Calculated results with some random noise added

sinoite (disilicon dinitride oxide), $\mathrm{F_{O}}$-$\mathrm{V_{Si}}$ associate by approximate DFT-HSE06 (remark: the host may rearrange around F_O–v_Si(0); v_Si can rearrange into a lower defect) → E$_{b}$ (positive if bound) for $\mathrm{F_{O}}^{•}$ + $\mathrm{V_{Si}}$′ -> ($\mathrm{F_{O}}$–$\mathrm{V_{Si}}$)$^{×}$ 3.99 eV
monoclinic zirconium oxide, $\mathrm{Nb_{Zr}}$-$\mathrm{Y_{Zr}}$ associate by approximate DFT-HSE06 → E$_{b}$ (positive if bound) for $\mathrm{Nb_{Zr}}^{•}$ + $\mathrm{Y_{Zr}}^{×}$ -> ($\mathrm{Nb_{Zr}}$–$\mathrm{Y_{Zr}}$)$^{•}$ 0.95 eV